Estimated by a model fitted to DFT

* θ-Al2O3 in C2/m, interstitial C next to interstitial F: surrogate HSE06 (remark: shallow levels aren't counted) transition level above valence band (-1/-3) 5.58 eV
* polar orthorhombic HfO2, nearest-neighbour pair of a single C interstitial and the Mn-on-Hf substitution: ML-estimated HSE06 (remark: shallow levels aren't counted) transition level above valence band (-1/-2) 3.79 eV
* monoclinic ZrO2, complex of one Be atom in place of a host Zr atom and In at a site normally held by Zr at nearest-neighbour separation: ML-estimated HSE06 (remark: shallow levels aren't counted) energy of the +1/0 transition above the valence band top 0.72 eV
* wurtzite AlN in P63mc, first-neighbour pair formed by the C-on-N substitution and one Sr atom in place of a host Al atom: estimated HSE06 (remark: shallow levels aren't counted) E(0/-1) − E_VBM 1.62 eV
* 4H-SiC in P63mc, P_Si substitution beside substitutional Li on the Si sublattice: surrogate HSE06 (remark: shallow levels aren't counted) transition level above valence band (-1/-2) 1.51 eV
* HfZrO4 in Pc, V_O-Mn_i pair, an ordered alloy: surrogate HSE06 (remark: shallow levels aren't counted) position of the +1/0 level above the VBM 3.96 eV